Estimates, from a fitted model

Columns: ML-estimated thermal conductivity [W/m·K]; ML-estimated Hill shear modulus [GPa]; ML-estimated formation enthalpy [eV/atom]
Pb0.69Sn0.31S: 0.70, 26.4, -0.50
ScEu3Sb5: 3.01, 26.1, -1.07
NaLiS: 4.24, 24.4, -1.41
Sr2Yb2SeO8: 2.39, 56, -2.91
Mn2Se7: 1.83, 21.5, -0.43
YbMg2Rh2: 38.1, 31.5, -0.51
Nd2Zr6Fe2Er2O21 (C2/m, #12): 2.18, 77, -3.46
SeO: 3.74, 10.8, -0.55
NbCu3SeS3: 2.98, 26.6, -0.68
Sr4GeSe6: 0.77, 21.0, -1.74
LiTlF4: 1.80, 23.4, -2.34
Bi2Mo2O7: 2.29, 70, -1.71
PrTi2AgO6: 1.49, 75, -2.98
EuTlCu: 14.0, 21.7, -0.32
YAsO3: 3.10, 42.7, -2.73
NaNd2HO3: 2.07, 48.5, -2.76